Estimates for ideal, clean interfaces

Compound & Method & Remark & Work of separation [J m-2] \\
\hline
SnO2(110)/Tl(0001) interface & estimated r2SCAN+rVV10 & this method failed a lab check: a work of adhesion's change between two substrates & 1.1 \\
film of MgAu(111) on AlB2-type YSi2(11-20) & estimated r2SCAN+rVV10 & - & 1.7 \\
I4/mmm Ba2ZrS4(001) on Fd-3m Mg2GeO4(110) & estimated r2SCAN+rVV10 & - & 0.9 \\
P6/mmm VB2(10-12) on Fm-3m ScSb(100) & estimated r2SCAN+rVV10 & - & 2.7 \\
P63/mmc Ti3Al(10-10) on P-6m2 MoP(10-10) & estimated r2SCAN+rVV10 & - & 4.3 \\
film of NdAlO3(0001) on LaN(100) & estimated r2SCAN+rVV10 & - & 1 \\
P42/mnm RuO2(100) on P-62m Pt2Ge(10-10) & estimated r2SCAN+rVV10 & - & 1.7 \\
film of LiTl(110) on V6Si5(110) & estimated r2SCAN+rVV10 & - & 1.8 \\
film of WC(11-20) on ScGe2(010) & estimated r2SCAN+rVV10 & - & 3.2 \\
film of NbC(100) on Ni(100) & estimated r2SCAN+rVV10 & - & 3.2 \\
Cu3Au(111) on Si-ended Mo5Si3(110) (W5Si3 structure) & estimated r2SCAN+rVV10 & this method has passed no lab check, and failed one on pairs that react & 2.7 \\
P6/mmm YSi2(10-10) on Fm-3m ZrC(100) & estimated r2SCAN+rVV10 & - & 2.4 \\
P-6m2 ZrTe(10-10) on F-43m GaN(110) & estimated r2SCAN+rVV10 & this method failed a lab check: work of separation & 0.4 \\
P-3m1 CaMg2N2(10-11) on Fm-3m HoN(100) & estimated r2SCAN+rVV10 & - & 1.5 \\
Fd-3m ZnGa2O4(100) on I-42m Cu2CdSiTe4(001) & estimated r2SCAN+rVV10 & - & 0.9 \\
film of Cr3C2(001) on tetragonal YSi2(103) & estimated r2SCAN+rVV10 & - & 3.5 \\
film of TiAl(110) on GaAs(100) & estimated r2SCAN+rVV10 & this method failed a lab check: work of separation & 2.4 \\
film of AlNbO4(20-1) on MgSe(100) & estimated r2SCAN+rVV10 & - & 0.7 \\
ZrSi(111)/Cr(110) interface & estimated r2SCAN+rVV10 & this method has passed no lab check, and failed one on pairs that react & 3.4 \\
Pm-3m PdCu3(111) on C2/c ZnSiO3(100) & estimated r2SCAN+rVV10 & this method failed a lab check: work of separation & 1.3 \\
film of SrPd5(0001) on Bi(0001) & estimated r2SCAN+rVV10 & - & 2 \\
film of Be(0001) on GaGeTe(0001) & estimated r2SCAN+rVV10 & this method failed a lab check: work of separation & 0.3 \\
film of Ni2B(211) on CoPt(100) & estimated r2SCAN+rVV10 & - & 4.2 \\
Al-terminated Ti3AlC2(0001)/TiN(001) interface & estimated r2SCAN+rVV10 & this method has passed no lab check, and failed one on pairs that react & 1.4 \\
Fm-3m Pb(111) on P63/mmc Pm(0001) & estimated r2SCAN+rVV10 & - & 1.8 \\
film of ZrN(100) on NaScO2(0001) & estimated r2SCAN+rVV10 & this method failed a lab check: work of separation & 0.5 \\
film of HoHg(110) on ZrB12(100) & estimated r2SCAN+rVV10 & - & 3.1 \\
film of ThTe(110) on CaGeN2(110) & estimated r2SCAN+rVV10 & this method failed a lab check: work of separation & 2.1 \\
film of TbTe(100) on InP(100) & estimated r2SCAN+rVV10 & this method failed a lab check: work of separation & 1.3 \\
film of AgScSe2(10-12) on SnSe(100) (Pnma) & estimated r2SCAN+rVV10 & - & 0.3 \\
film of Mo2GaC(0001) on MgCu2(100) & estimated r2SCAN+rVV10 & - & 3.5 \\
Fd-3m LaNi2(110) on R-3m KPrO2(10-14) & estimated r2SCAN+rVV10 & this method failed a lab check: work of separation & 0.9 \\